Estimates for ideal, clean interfaces

We ran ML-estimated r²SCAN+rVV10 on Rh(001) on Bi2O3(−101) (bismite structure) (remark: this method failed a lab check: a work of adhesion's change between two substrates) and found that its work of separation is 1.48 J/m².
When Be(0001) deposited on B-terminated VB₂(0001) (aluminium diboride structure) is calculated with ML-estimated r²SCAN+rVV10 (remark: this method has passed no lab check, and failed one on pairs that react), the work of separation is 3.27 J/m².
We ran ML-estimated r²SCAN+rVV10 on the Cu₂HgGeS₄(001) [I-42m]/CaF₂(110) [Fm-3m] interface and found that its work of separation is 0.43 J/m².
When the BaCu₂Se₂(100) [Pnma]/PrOBr(001) [P4/nmm] interface is calculated with ML-estimated r²SCAN+rVV10, the work of separation is 0.42 J/m².
We ran ML-estimated r²SCAN+rVV10 on the ScPt₃(100) [Pm-3m]/ThN(100) [Fm-3m] interface and found that its work of separation is 3.49 J/m².
We ran ML-estimated r²SCAN+rVV10 on the WB₂(0001) [P6₃/mmc]/ZrSiSe(001) [P4/nmm] interface and found that its work of separation is 2.21 J/m².
When Pmc21 AlInN2(010) [wurtzite (10-10)] on R-3 CrBr3(0001) is calculated with ML-estimated r²SCAN+rVV10, the work of separation is 0.4 J/m².
We ran ML-estimated r²SCAN+rVV10 on the Ti(0001) [P6₃/mmc]/Cu₂SnTe₃(121) [Imm2] interface and found that its work of separation is 2.73 J/m².
When Pm-3m SrMg(110) on Pm-3m ThRh3(111) is calculated with ML-estimated r²SCAN+rVV10, the work of separation is 2.45 J/m².
When the TaIr₃(111) [Pm-3m]/Pt(100) [Fm-3m] interface is calculated with ML-estimated r²SCAN+rVV10, the work of separation is 5.06 J/m².
When the CsF(100) [Fm-3m]/HoN(100) [Fm-3m] interface is calculated with ML-estimated r²SCAN+rVV10, the work of separation is 0.48 J/m².
When Cd(0001) deposited on MgB₂(10−11) (aluminium diboride structure) is calculated with ML-estimated r²SCAN+rVV10 (remark: this method has passed no lab check, and failed one on pairs that react), the work of separation is 1.22 J/m².
When the TiO₂(101) [P4₂/mnm]/Rb₂S(111) [Fm-3m] interface is calculated with ML-estimated r²SCAN+rVV10, the work of separation is 0.36 J/m².
When Sc(0001) deposited on N-terminated Ti₃AlN(111) (antiperovskite structure) is calculated with ML-estimated r²SCAN+rVV10 (remark: this method has passed no lab check, and failed one on pairs that react), the work of separation is 3.8 J/m².
We ran ML-estimated r²SCAN+rVV10 on Fd-3m HfMo2(111) on Fm-3m Cu(100) and found that its work of separation is 4.02 J/m².
We ran ML-estimated r²SCAN+rVV10 on the AgGaTe₂(110) [I-42d]/CaCd₂P₂(0001) [P-3m1] interface and found that its work of separation is 0.47 J/m².
When the LiPd(10-10) [P-6m2]/Zr(0001) [P6₃/mmc] interface is calculated with ML-estimated r²SCAN+rVV10, the work of separation is 3.99 J/m².
We ran ML-estimated r²SCAN+rVV10 on Sr(111) deposited on HfO₂(101) (tetragonal zirconia structure) (remark: this method failed a lab check: a work of adhesion's change between two substrates) and found that its work of separation is 0.9 J/m².
We ran ML-estimated r²SCAN+rVV10 on Pm-3n V3Si(110) on P63mc BeO(11-20) (remark: this method failed a lab check: work of separation) and found that its work of separation is 1.84 J/m².
We ran ML-estimated r²SCAN+rVV10 on the Co₂Si(100) [Pnma]/NiGe(001) [Pnma] interface and found that its work of separation is 3.64 J/m².
When the W₂C(101) [Pbcn]/Os(0001) [P6₃/mmc] interface is calculated with ML-estimated r²SCAN+rVV10, the work of separation is 5.05 J/m².
We ran ML-estimated r²SCAN+rVV10 on the Ta₂C(01-11) [P-3m1]/LiRhO₂(10-14) [R-3m] interface (remark: this method failed a lab check: work of separation) and found that its work of separation is 4.22 J/m².
We ran ML-estimated r²SCAN+rVV10 on Pd(111) on Ta2Si(101) (CuAl2 structure) (remark: this method has passed no lab check, and failed one on pairs that react) and found that its work of separation is 4.7 J/m².
We ran ML-estimated r²SCAN+rVV10 on Pm-3m Ti3AlC(111) on Pm-3m TmMg(110) and found that its work of separation is 3.17 J/m².